| crystal | symmetry | theory | remark | predicted band-gap energy [eV] |
|---|---|---|---|---|
| InBe₂Te₂ | R3m | ML-HSE06 | - | 0.00 |
| Gd₂Hf₃V₂O₁₁ | R3̄m | ML-HSE06 | - | 2.50 |
| ZrMnO4 | Cmmm | ML-HSE06 | - | 2.23 |
| AlSc₂AsO₆ | P1 | ML-HSE06 | - | 4.26 |
| Tl₃AsSe₃ | R3m | ML-HSE06 | - | 1.16 |
| BaCa₆PbS₄Ti₇O₂₆ | Cm | ML-HSE06 | - | 2.86 |
| Rb₂CaFePF₉ | P4̄m2 | ML-HSE06 | - | 3.80 |
| La2HoSi2GeTe9 | P-1 | ML-HSE06 | 4f levels left out | 1.40 |
| MgGeMo₂C₄ | P1 | ML-HSE06 | - | 0.00 |
| Hf3Mg2Ti21Bi24Pd14 | P-31m | ML-HSE06 | - | 0.00 |
| Rb₂Li₂YLuF₁₀ | Pna2₁ | ML-HSE06 | - | 8.97 |
| Ag₂MgGeTe₄ | I4̄ | ML-HSEsol | - | 1.09 |
| Al₃AsSe₃ | P312 | ML-GW (G0W0@r²SCAN) | - | 2.84 |
| ordered TeICl | P1 | ML-HSE06 | - | 1.46 |
| In₁₇Al₆O₃₃(BO₃) | P1 | ML-HSE06 | - | 3.20 |
| FrNdMgPo₃Te₆Mo₃ | P1̄ | ML-HSE06 | 4f levels left out | 1.27 |
| Sr(IO₃)₂ | Pbca | ML-HSE06 | - | 5.15 |
| Al₄Ga₂Ni₉Ge₂O₂₂ | P2₁ | ML-HSE06 | - | 4.09 |
| La₃GaP₄ | Cmc2₁ | ML-HSE06 | - | 0.26 |
| La4Bi2Te3 | P-3m1 | ML-HSE06 | - | 0.73 |
| Ag₅PtO₅ | C2/m | ML-HSE06 | - | 0.00 |
| K2UPu2S6 | C2/m | ML-HSE06 | - | 2.07 |
| KBi(N₂O₄)₂·5H₂O | Fdd2 | ML-HSE06 | - | 4.86 |
| CsBaRhH6 | F-43m | ML-HSE06 | - | 4.24 |